Machine-learning estimates for materials that may not exist (not first-principles results).

ML-r2SCAN gives ZnO(000-1) contacted by Nb$_{3}$Sn an energy per unit interface area of -1.5 J m-2.
ML-r2SCAN predicts that AlP(001) contacted by V$_{3}$Ir has an energy per unit interface area of 1.3 J m-2.
ML-r2SCAN predicts that AlGaSb$_{2}$(110) contacted by Mg$_{2}$Cu has an energy per unit interface area of 0.3 J m-2.
ML-r2SCAN predicts that O-terminated diamond(001) contacted by MgAg has an energy per unit interface area of -4.4 J m-2.
ML-r2SCAN gives InGaAs$_{2}$(110) contacted by TiGe$_{2}$ an energy per unit interface area of 0.9 J m-2.
ML-r2SCAN predicts that Tl on ZnO(000-1) has an energy per unit interface area of 0.9 J m-2.
ML-r2SCAN gives 6H-SiC(000-1) contacted by GdB$_{6}$ an energy per unit interface area of 2.2 J m-2.
ML-r2SCAN gives 6H-SiC(0001) contacted by TaSn$_{2}$ an energy per unit interface area of 1.8 J m-2.
ML-r2SCAN predicts that F-terminated diamond(001) contacted by CuS has an energy per unit interface area of -3.2 J m-2.
ML-r2SCAN predicts that β-Ga$_{2}$O$_{3}$(100) contacted by Mo$_{3}$Os has an energy per unit interface area of 1.5 J m-2.
ML-r2SCAN gives Zr2Ga on GaP(001) an energy per unit interface area of -0.3 J m-2.
ML-r2SCAN predicts that H-terminated diamond(110) contacted by MoSi$_{2}$ has an energy per unit interface area of 1.4 J m-2.
ML-r2SCAN predicts that InGaAs$_{2}$(001) contacted by V has an energy per unit interface area of 0.1 J m-2.
ML-r2SCAN gives F-terminated diamond(110) contacted by Ni$_{2}$Ga$_{3}$ an energy per unit interface area of -3.5 J m-2.
ML-r2SCAN predicts that Pt3Ga on InGaP2(001) has an energy per unit interface area of 0.2 J m-2.
ML-r2SCAN gives Ge(111) contacted by ScIn$_{3}$ an energy per unit interface area of 0.4 J m-2.